Estimates, from a fitted model

compound | ML-estimated lattice constant a [Å]
Li$_{2}$CoPb$_{3}$S$_{8}$ (No. 227) | 10.11
Pt$_{4}$CoSiB$_{2}$ (No. 140) | 6.46
Ti$_{0.93}$Nb$_{0.07}$Ga (No. 225) | 5.340
SiCu$_{7}$Al$_{2}$ (No. 139) | 6.43
CsZnO (No. 194) | 5.742
YbAs$_{12}$Os$_{4}$ (No. 204) | 8.72
Ba5Mg41 (I4/m) | 11.04
N$_{2}$H$_{8}$Ir$_{0.6}$Os$_{0.4}$Cl$_{6}$ (No. 225) | 9.60
HfAl0.24Zn2.76 (Pm-3m) | 5.405
La3GaS0.2772N0.6468O0.14 (Pm-3m) | 5.361
LaSn$_{1.69}$Pb$_{1.31}$ (No. 221) | 4.618
CdCuTb$_{4}$ (No. 216) | 11.15
Cs$_{5}$Ti$_{6}$AgS$_{27}$ (No. 159) | 10.99
CdNbAs (No. 129) | 4.032
Fe$_{1.5}$Ni$_{0.5}$Zn$_{11}$ (No. 217) | 9.76
Ba$_{3}$Mg$_{4}$B$_{3}$O$_{9}$F$_{5}$ (No. 186) | 5.944
La$_{3}$CaSb$_{5}$ (No. 193) | 9.53
Na$_{2}$CdGe (No. 194) | 4.812
Sm$_{6}$Mg(SnS$_{7}$)$_{2}$ (No. 173) | 10.14
BaTi$_{0.6}$Zr$_{0.4}$O$_{3}$ (No. 221) | 4.465
Sr0.87Ba0.13Cd2As2 (P-3m1) | 4.450
Ba$_{2}$DyVO$_{6}$ (No. 225) | 8.63
Cs$_{2}$Na$_{0.94}$Sr$_{0.06}$BiMo$_{3}$O$_{12}$ (No. 161) | 11.43
Lu0.85Gd0.15Fe2Ge2 (I4/mmm) | 4.083
Yb$_{3}$LiNiGa$_{6}$ (No. 167) | 8.42
Ho2Au2Bi (P4/mbm) | 7.71
HfCr$_{0.21}$Ge$_{1.79}$ (No. 194) | 5.645
Ga2HgTe2Se2 (R-3m) | 5.773
Nb$_{0.3}$La$_{0.0345}$Ti$_{0.6555}$Cr$_{2.01}$ (No. 227) | 7.42
La2Os2O7 (Fd-3m) | 10.71
MgGaCd$_{0.04}$Au$_{0.96}$ (No. 189) | 7.80
LaSbN (No. 216) | 5.456